crystal & symmetry & system & theory & result \\
\hline
Cd3Al2Si3O12 garnet & - & - & ML-r2SCAN, of the electrons alone, at long wavelengths & birefringence δ 0.000 \\
LaInAuSi2 & P4/nmm, tetragonal & - & ML-r2SCAN & rms band velocity at the Fermi level 7.20 ×10⁵ m/s \\
BaSe4O14 & R-3c, rhombohedral & at 300 K & ML-r2SCAN & median heat-carrier speed 1.61 km/s \\
Sc4AgGa2In & R-3m, rhombohedral & - & ML-r2SCAN & rms band velocity at the Fermi level 3.09 ×10⁵ m/s \\
Ca5Sn3Ge2Ir5 & R3 & - & ML-r2SCAN & imaginary part of the interband dielectric function at 0.5 eV 39.8 \\
Ga2SiO5 & Pnnm, orthorhombic & - & ML-r2SCAN & frequency of the most intense IR-active phonon 860 cm-1 \\
MnHgCl2 & R-3m, rhombohedral & - & ML-r2SCAN+rVV10 & in-plane (ab) hole effective mass 0.67 m_e \\
SrPdAg2 & R-3m, rhombohedral & - & ML-r2SCAN & DOS at the Fermi level 0.339 per eV per atom \\